Machine-learning estimates, not calculations

When the P4/mmm FeNi(101)/P2$_{1}$3 CoSi(100) interface is calculated with estimated r2SCAN+rVV10, the work of separation is 4.12 J/m².